# Learned estimates of DFT results for known or invented materials (not first-principles results)

Pm-3n Mo3Ga(110) on Immm K2PtS2(011) was studied in ML-r2SCAN+rVV10, where its shortest distance across the interface equals 2.42 angstrom.
Within ML-r2SCAN+rVV10, HfPdSn (110) on tin dioxide (110) is found to have a shortest distance across the interface of 1.97 angstrom.